Estimates, from a fitted model

For each compound: ML-estimated bandgap [electron volts]; ML-estimated room-temperature thermal conductivity [W/(m K)]; ML-estimated hardness H [GPa]; ML-estimated mean atomic volume [Å³ per atom]
Cs3Hf2As5S18: 2.29 0.79 1.3 27
OsSi₂: 0.94 20 14 14.0
KB₅CuO₉: 3.01 4.1 9 11.3
SnBeAs₂ (space group #122): 1.20 11 6.0 22
K₀.₅Ge₀.₉₅Sn₀.₀₅Pb₁.₇₅S₄: 2.04 0.60 1.2 26
Ag₂AlEr₂Cs₃Te₇: 1.62 0.44 1.5 36
ZrSnTe4 (space group Cmc21): 0.43 1.0 1.7 31
Bi₁.₄₃Sb₀.₅₇Te₂S: 0.29 0.77 0.9 31
ZnZrS₃: 2.08 1.8 2.7 21
Ca₂GeS₄: 2.96 2.4 2.6 25
Ca₀.₉₄Cd₀.₀₆F₂: 10.19 5.6 1.9 13.5
NaSc1.2Sb0.8O4: 4.45 3.7 6.0 11.8
Ag₄Co₂ZrSr₆O₁₂: 2.12 1.4 5.2 15.0
TlAlS₂: 2.74 1.1 1.2 24
Bi₂SeBr₂O₁₁: 3.79 1.0 2.2 15.1
Ru₂Rb₄I₃: 1.83 0.74 0.72 41